Estimates, from a fitted model

# ML-estimated forbidden gap [eV]; ML-estimated formation enthalpy [eV per atom]; ML-estimated melting point T_m [K]; ML-estimated mean atomic volume [Å³]
As₀.₁₁Si₀.₈₉ = 1.01, -0.06, 1414, 20.1
Pb₀.₈Zn₀.₂Se (Fm3̄m) = 0.65, -0.52, 1214, 27.4
Ba₅Tb₈Co₄O₂₁ = 2.23, -3.12, 2109, 14.29
CuCClAs₀.₉₉P₀.₀₁I₀.₀₄ = 2.49, 0.03, 650, 21.3
Sr0.2357Fe0.7072O = 0.87, -1.90, 1665, 12.01
CsGdCd₀.₃Zn₀.₇S₃ = 3.59, -1.74, 1544, 27.2
Y₄GaBiS₉ = 1.99, -1.75, 1539, 22.2
Cd₄Nb₂O₉ = 3.52, -2.10, 1702, 12.76
Mo₀.₈W₀.₂Se₂ (P6₃/mmc) = 1.52, -0.76, 1500, 20.0
Zn₃As₂H₄O₁₀ = 4.54, -1.48, 937, 11.00
KZn₄Sb₃ = 0.39, -0.23, 859, 26.1
Ge₀.₈₇Te₄Sn₀.₁₃Sb₂ = 0.39, -0.18, 798, 30.6
Zr1.86CuSe2S2 = 0.89, -1.39, 1559, 21.6
SrHgSnSe₄ = 2.06, -0.90, 1084, 29.0
Hg₃PS₄Br = 2.58, -0.35, 796, 24.4
AlP₀.₆Sb₀.₄ = 1.79, -0.55, 1658, 23.6